# Neural-network predictions for known or invented materials

crystalline YZrN2 on amorphous Al2O3 was studied in ML-r2SCAN (remark: a learned potential made the glass; this method failed a lab check), where its effective gate work function φm,eff equals 3.07 eV.
Sr3Ni3C8 in Immm was studied in ML-r2SCAN, where its Drude plasma energy ħΩ_p equals 1.70 eV.